Surrogate-model predictions

surrogate r²SCAN+rVV10 run on film of β-W (100) on rock-salt KF (100) (remark: this method failed a lab check: work of separation) finished: work of separation = 0.8 J/m²
surrogate r²SCAN+rVV10 run on Os (0001)/NiSi2 (111) interface (remark: this method has passed no lab check, and failed one on pairs that react) finished: work of separation = 4.2 J/m²
surrogate r²SCAN+rVV10 run on Ce (001)/C49-structured TiSi2 (001) interface (remark: this method has passed no lab check, and failed one on pairs that react) finished: work of separation = 2.7 J/m²
surrogate r²SCAN+rVV10 run on Fm-3m Ir(110) on Pm-3m YZn(100) finished: work of separation = 4.8 J/m²
surrogate r²SCAN+rVV10 run on film of monoclinic Pt3Si (11-1) on hexagonal Nb2GaC (0001) finished: work of separation = 5.3 J/m²
surrogate r²SCAN+rVV10 run on film of hexagonal Ti3Se4 (10-10) on orthorhombic CaBr2 (010) (remark: this method failed a lab check: work of separation) finished: work of separation = 0.5 J/m²
surrogate r²SCAN+rVV10 run on film of orthorhombic PdSi (101) on cubic LaSn3 (100) finished: work of separation = 2 J/m²
surrogate r²SCAN+rVV10 run on Pm-3m YbPd(110) on Imma MgB7(010) (remark: this method failed a lab check: work of separation) finished: work of separation = 2.9 J/m²
surrogate r²SCAN+rVV10 run on film of pyrite CoS2 (100) on orthorhombic Sb2S3 (101) (remark: this method failed a lab check: work of separation) finished: work of separation = 0.4 J/m²
surrogate r²SCAN+rVV10 run on film of monoclinic NbSe3 (001) on tetragonal TaO2 (110) finished: work of separation = 0.9 J/m²
surrogate r²SCAN+rVV10 run on Fm-3m ScSe(100) on Pnma Cr3C2(100) finished: work of separation = 2.3 J/m²
surrogate r²SCAN+rVV10 run on film of cubic V3Si (111) on AuCu3-type TmIn3 (111) finished: work of separation = 3.1 J/m²